| crystal | space group | theory | energy difference from the first conduction band to the next with the same spin [eV] |
|---|---|---|---|
| NpGaIn$_{2}$Br$_{6}$ | R3 | ML-r2SCAN+rVV10 | 0.02 |
| ReBeY$_{5}$CaO$_{12}$ | P$\bar{3}$c1 | ML-r2SCAN | 0.07 |
| U$_{2}$Rb$_{2}$O$_{7}$ | P$\bar{1}$ | ML-r2SCAN+U | 0.04 |
| Ni2CrWO6 | P21/c | ML-r2SCAN+U | 0.05 |
| Pt$_{17}$NiS$_{36}$ | P2/m | ML-r2SCAN+rVV10 | 0.04 |
| Mg$_{2}$MnB$_{2}$O$_{6}$ | C2/m | ML-r2SCAN+U | 0.52 |
| C26H24CoN10O4S4 | P-1 | ML-r2SCAN+rVV10 | 0.27 |
| TiCr13MoO23 | P21/c | ML-r2SCAN+U | 0.01 |
| RhCoTlCl$_{6}$ | C2 | ML-r2SCAN+U+rVV10 | 0.19 |
| Cu$_{2}$Nd$_{4}$O$_{7}$ | C2/m | ML-r2SCAN+U | 0.49 |
| Ba3CuP2O11 | P21 | ML-r2SCAN | 0.02 |
| CaLa$_{6}$Gd$_{2}$Si$_{4}$MoO$_{12}$ | R3m | ML-r2SCAN+U | 0.06 |